Compound & Symmetry & System & Theory & Remark & Result \\
\hline
In3AlP4 & P-43m & Sn on In's site & ML-DD-RSH-CAM & further charges may be stable & transition level above valence band (+1/0) 2.09 eV \\
SbS2Se3 & P-3m1 & (10-12) surface & ML-r2SCAN+rVV10 & - & surface energy 0.19 J/m² \\
PdGa8 & I4/mmm & - & ML-r2SCAN & - & formation energy 0.00 eV per atom \\
Rb₂Pd₃Se₄ & Fddd & I_Se & ML-HSE06 & further charges may be stable & transition level above valence band (+1/0) 1.15 eV \\
Zn–Sn–In–Ge–O glass (21.1 at.% Zn, 10.4 at.% Sn, 6.2 at.% In, 3.7 at.% Ge and 58.6 at.% O) & - & - & ML-r2SCAN+rVV10 & a learned potential made the glass & formation energy -1.68 eV/atom \\
α-Ga₂O₃(0001)/NbPtSi interface & - & - & ML-r2SCAN & - & interface energy 0.24 J/m² \\
monolayer MoTe2 on Bi(0001) & - & - & ML-r2SCAN+rVV10 & - & unrelaxed work of separation 0.30 J/m² \\
YPt6C4 & P-6m2 & - & ML-r2SCAN & - & formation energy -0.13 eV per atom \\
Zn(0001) on BaO(001) (rock salt structure) & - & - & ML-r2SCAN+rVV10 & this method failed a lab check & work of separation 0.82 J/m² \\
SrZn(HfO3)2 & R-3 & - & ML-r2SCAN+U & - & bulk modulus 117 GPa \\
CeSn₃ & Pm3̄m & - & ML-PBEsol + SOC & - & resistivity at 300 K 24.3 μΩ cm \\
Al–Zr–La–O–N glass (23.4 at.% Al, 9.8 at.% Zr, 9.4 at.% La, 35.1 at.% O and 22.4 at.% N) & - & - & ML-r2SCAN with HSE06's shift & a learned potential made the glass; this method failed a lab check & predicted Tauc gap 3.77 eV \\